# Surrogate-model predictions for possibly hypothetical materials (not simulated directly)

With ML-r2SCAN+U, we obtain for orthorhombic ZnGaCrO4 (Imma) (remark: without LO-TO splitting) a highest zone-center phonon frequency of 693 cm⁻¹.